RbSrAl8Ga2As11 [No. 129], (001) surface by ML-r²SCAN+rVV10 → ionization potential 1.87 eV
HgBeS2 [Pna21], (100) surface by ML-r²SCAN+rVV10 → ionization potential 6.27 eV
SrPbO3 [No. 14], (10-1) surface by ML-r2SCAN meta-GGA → ionization potential 5.82 eV
ErGaO3 [No. 167], (10-14) surface by ML-r2SCAN meta-GGA (remark: 4f levels left out) → ionization potential 6.69 eV